Approximate values from a learned model for known or invented materials (not first-principles results).

ML-r2SCAN run on LiThBiTe (P-3m1) finished: hole mass (along c) = 1.55 m_e
ML-r2SCAN run on V7Pd3Cr2 (I4/mmm) finished: spin polarisation of current = -1 %
ML-r2SCAN run on LaNbSnF (P4/nmm) finished: elastic constant (C66) = 49.6 GPa
ML-r2SCAN shifted to the HSE06 gap run on Sr4NbVRu6O18 (P1) finished: refractive index at long wavelengths = 2.92
ML-r2SCAN run on La8Mg7CdSi14P2 (I-42m) finished: interband ε2 (0.5 eV) = 39.9
ML-r2SCAN+rVV10 run on K2LaTb2Mn12Au6 (P-3m1) finished: cohesive energy = 3.74 eV/atom
ML-r2SCAN+rVV10 run on CaSc2Te4 (Pnma) finished: mean phonon frequency = 129 cm-1
ML-r2SCAN run on Zr3TaV2Co6 (I-4m2) finished: states at Fermi level with spin-orbit coupling = 0.68 per eV per atom